Estimates for ideal, clean interfaces

{"compound": "tetragonal Ta2B(101) grown on orthorhombic Ta5B6(010)", "method": "ML-predicted r²SCAN+rVV10", "separation work [J/m2]": 5.3}
{"compound": "TaN(10-11) [P-6m2] grown on rhombohedral RbTmS2(0001)", "method": "ML-predicted r²SCAN+rVV10", "remark": "this method failed a lab check: work of separation", "separation work [J/m2]": 0.4}
{"compound": "B2 NdCd(111) grown on hexagonal Be(10-11)", "method": "ML-predicted r²SCAN+rVV10", "separation work [J/m2]": 2.2}
{"compound": "R-3m UO2F2(0001) on P-3m1 BaMg2Sb2(0001)", "method": "ML-predicted r²SCAN+rVV10", "separation work [J/m2]": 0.7}
{"compound": "Pd(111) on Sr-ended SrZrO3(010) (orthorhombic perovskite structure)", "method": "ML-predicted r²SCAN+rVV10", "remark": "this method failed a lab check: a work of adhesion's change between two substrates", "ideal work of separation (W_sep) [J/m2]": 1.2}
{"compound": "tetragonal Ni3P(110) grown on tetragonal Zr2Ni(101)", "method": "ML-predicted r²SCAN+rVV10", "separation work [J/m2]": 3.7}
{"compound": "delafossite PtCoO2(11-20) grown on hexagonal Nb3Se4(11-20)", "method": "ML-predicted r²SCAN+rVV10", "separation work [J/m2]": 1.3}
{"compound": "Pm-3m PrCd(110) on P63/mmc LaSeF(10-10)", "method": "ML-predicted r²SCAN+rVV10", "remark": "this method failed a lab check: work of separation", "separation work [J/m2]": 0.9}
{"compound": "Os(0001) on a HfO2(001) (tetragonal zirconia structure) substrate", "method": "ML-predicted r²SCAN+rVV10", "remark": "this method failed a lab check: a work of adhesion's change between two substrates", "ideal work of separation (W_sep) [J/m2]": 1.6}
{"compound": "body-centered cubic K(110) grown on orthorhombic Ru2Si(010)", "method": "ML-predicted r²SCAN+rVV10", "separation work [J/m2]": 1.2}
{"compound": "C2/m Sr2Ru3O10(10-1) on P-4m2 AlGaAs2(001) [zincblende (100)]", "method": "ML-predicted r²SCAN+rVV10", "remark": "this method failed a lab check: work of separation", "separation work [J/m2]": 1.9}
{"compound": "hexagonal Ru(10-11) grown on rhombohedral PdCoO2(01-12)", "method": "ML-predicted r²SCAN+rVV10", "separation work [J/m2]": 3.2}
{"compound": "tetragonal CoSn2(100) grown on hexagonal GaN(0001)B", "method": "ML-predicted r²SCAN+rVV10", "remark": "this method failed a lab check: work of separation", "separation work [J/m2]": 2.7}
{"compound": "P4/mmm PdHg(101) on P4/mmm MnPt(101)", "method": "ML-predicted r²SCAN+rVV10", "separation work [J/m2]": 2.6}
{"compound": "rhombohedral MnTiO3(10-14) grown on monoclinic HfS3(001)", "method": "ML-predicted r²SCAN+rVV10", "separation work [J/m2]": 0.4}
{"compound": "Fm-3m PbSe(110) on Pa-3 SrN2O6(110)", "method": "ML-predicted r²SCAN+rVV10", "separation work [J/m2]": 0.2}
{"compound": "tetragonal TeO2(110) grown on hexagonal TlInS2(0001)", "method": "ML-predicted r²SCAN+rVV10", "separation work [J/m2]": 0.7}
{"compound": "hexagonal Ho(10-11) grown on rhombohedral RbLaS2(0001)", "method": "ML-predicted r²SCAN+rVV10", "remark": "this method failed a lab check: work of separation", "separation work [J/m2]": 0.5}
{"compound": "orthorhombic RuB2(001) grown on α-Li2O(111)", "method": "ML-predicted r²SCAN+rVV10", "remark": "this method failed a lab check: work of separation", "separation work [J/m2]": 1.5}
{"compound": "orthorhombic CsCuO(010) grown on antifluorite Na2Te(111)", "method": "ML-predicted r²SCAN+rVV10", "separation work [J/m2]": 0.4}
{"compound": "face-centered cubic Pd(110) grown on orthorhombic ScAlN2(110) [wurtzite (10-10)]", "method": "ML-predicted r²SCAN+rVV10", "remark": "this method failed a lab check: work of separation", "separation work [J/m2]": 2.7}
{"compound": "tetragonal Bi2O2Se(112) grown on orthorhombic CdP2(100)", "method": "ML-predicted r²SCAN+rVV10", "separation work [J/m2]": 0.8}
{"compound": "I41/a BaAu2O4(110) on P21 Te2O5(001)", "method": "ML-predicted r²SCAN+rVV10", "separation work [J/m2]": 1.1}
{"compound": "t-ZrO2(001) grown on tetragonal Cu2ZnSiTe4(001)", "method": "ML-predicted r²SCAN+rVV10", "separation work [J/m2]": 0.5}